Mg3Se2O in Cc was studied in ML-r²SCAN, where its high-frequency dielectric constant ε$_{∞}$ (r2SCAN) equals 4.06.